Ba2 Pt6 Si1 Sn1 (C2/m) by ML-r²SCAN → bulk modulus K 109 GPa
TlSb gate on Al$_2$O$_3$ by ML-r²SCAN (remark: a learned potential made the glass) → W$_{sep}$ (unrelaxed) 0.3 J m⁻²
O6 Sn1 Sr1 Te1 (P312), Li$_{Sr}$ defect, in the growth regime where the defect forms most readily by ML-r2SCAN with HSE06 band edges (remark: further charges may be stable) → defect formation energy at mid-gap 2.0 eV
ZrSiS–ML GaS interface by ML-r2SCAN+rVV10 → W$_{ad}$ (unrelaxed) 0.3 J m⁻²
In0.5625Al0.4375P/Al0.75Ga0.25As0.75Sb0.25 on Al0.9375Ga0.0625P(110) by ML-HSE06 with spin–orbit coupling (remark: this method failed a lab check) → VBM of the first layer relative to the second layer -0.8 eV
Na5Mg5Zn6Ni2P2 (I4mm) by ML-GGA-PBEsol → electron-phonon resistivity at 300 K 21 μΩ-cm
β-AlGaO$_3$/β-(Al$_x$In$_{1-x}$)$_2$O$_3$ (x = 0.75) heterojunction, strained to β-Al$_{0.5}$Ga$_{1.5}$O$_3$ (001) by an ML model of a dielectric-dependent hybrid with spin–orbit coupling (remark: this method failed a lab check) → VBM of the first layer relative to the second layer 0.1 eV
Ca3 Pt1(0 1 1) surface (Pnma) by ML-r²SCAN → workfunction 2.7 eV